Approximate values from a learned model for materials that may not exist.

We ran ML-r²SCAN on Ca2NbNi4Ge3 (space group No. 115) and found that its reflectivity for light of wavelength 650 nm is 52.7 %.

We ran ML-r²SCAN on ScTi5C3 (space group P4/nmm) and found that its reflectivity for light of wavelength 650 nm is 43.7 %.

When MgTiPt (space group P4/nmm) is calculated with ML-r²SCAN, the reflectivity for light of wavelength 650 nm is 59.5 %.

When Ca3Pt2Ge3 (space group No. 63) is calculated with ML-r²SCAN, the reflectivity for light of wavelength 650 nm is 43.3 %.